Surrogate-model predictions

Crystal	Theory	Remark	W_sep [J/m2]
Ti5Se4 (100) deposited on NiAs (10-10)	surrogate r2SCAN+rVV10	-	1.34
Pd4S (001) deposited on Nb3Ge (111)	surrogate r2SCAN+rVV10	-	4.58
ZrSiSe (001) deposited on LiPb (11-20)	surrogate r2SCAN+rVV10	-	0.63
Cmcm Gd3NbO7(010) on Cmcm La3TaO7(100)	surrogate r2SCAN+rVV10	-	0.99
P4/nmm LaOF(001) on Pm-3m SrTiO3(110)	surrogate r2SCAN+rVV10	-	1.84
ThRh3 (110) deposited on CuGaS2 (101)	surrogate r2SCAN+rVV10	this method failed a lab check: work of separation	2.33
Fm-3m Th(111) on Pm-3n Nb3Ge(111)	surrogate r2SCAN+rVV10	-	3.03
CuAu (101) on BeO (11−20)	surrogate r2SCAN+rVV10	this method failed a lab check: a work of adhesion's change between two substrates	0.65
TiGa3 (001) deposited on ZrW2 (110)	surrogate r2SCAN+rVV10	-	4.02
IrGe (011) deposited on LaZn5 (10-10)	surrogate r2SCAN+rVV10	-	3.03
Ag (111) deposited on OsSb2 (010)	surrogate r2SCAN+rVV10	this method failed a lab check: work of separation	1.35
ZrSi (010) deposited on HoTl (111)	surrogate r2SCAN+rVV10	-	2.15
Ba3In2O6 (001) deposited on LiI (100)	surrogate r2SCAN+rVV10	-	0.86
Re (0001) on baddeleyite-type HfO2 (−111)	surrogate r2SCAN+rVV10	this method failed a lab check: a work of adhesion's change between two substrates	1.55
Pt2B (0001) deposited on ZnO (10-10)	surrogate r2SCAN+rVV10	this method failed a lab check: work of separation	1.89
HfSi (001) deposited on YPtSb (110)	surrogate r2SCAN+rVV10	this method failed a lab check: work of separation	2.48
Ni3Sn4 (100) deposited on PdCu3 (100)	surrogate r2SCAN+rVV10	-	2.86
TaRu (101) deposited on GdGaO3 (100)	surrogate r2SCAN+rVV10	this method failed a lab check: work of separation	2.83
HfMo2 (111) deposited on MoSi2 (001)	surrogate r2SCAN+rVV10	-	4.73
TaIr3 (110) deposited on MgTiO3 (01-12)	surrogate r2SCAN+rVV10	this method failed a lab check: work of separation	2.18
Ni (110) deposited on PrHg (100)	surrogate r2SCAN+rVV10	-	3.72
Tc (10-11) deposited on fcc Co (100)	surrogate r2SCAN+rVV10	-	5.19
Cr3C2 (101) deposited on ZnSnP2 (101)	surrogate r2SCAN+rVV10	this method failed a lab check: work of separation	2.54
Pd5B2 (100) deposited on Sr3BiN (100)	surrogate r2SCAN+rVV10	this method failed a lab check: work of separation	1.74